Predictions of a model fitted to DFT for known or invented materials (not simulated directly)

formula & space group & method & DOS at E_F [per eV per atom] \\
\hline
Pt9Cu2In & P4/mmm & ML-r2SCAN & 0.9 \\
Mg2MnCu18S12 & I-42m & ML-r2SCAN & 0.049 \\
BiYTaMg2 & I-4m2 & ML-r2SCAN & 0.53 \\
SmNbSi & I4/mmm & ML-r2SCAN & 0.61 \\
Cu3Si2Pt3 & Cm & ML-r2SCAN & 0.26 \\
NbNi2SnS & Pnma & ML-r2SCAN+rVV10 & 0.51 \\
Sc5Sb2 & C2/c & ML-r2SCAN & 0.8 \\
Ti4TaZn5 & P4/mmm & ML-r2SCAN & 0.44 \\
Ba2RuGe3 & P-62m & ML-r2SCAN & 0.57 \\
Ca3Ti2Ga3 & Cmcm & ML-r2SCAN & 0.44 \\
La2AgIr3 & R-3m & ML-r2SCAN & 0.61 \\
YZrNiSi2 & C2/m & ML-r2SCAN & 0.46 \\
Sc5B4As2Ir5 & I4/mcm & ML-r2SCAN & 0.24 \\
CuRuO5 & P21212 & ML-r2SCAN & 0.25 \\
HfNi4Au & F-43m & ML-r2SCAN & 0.56 \\
Mn6Te2S & C2/m & ML-r2SCAN & 0.37 \\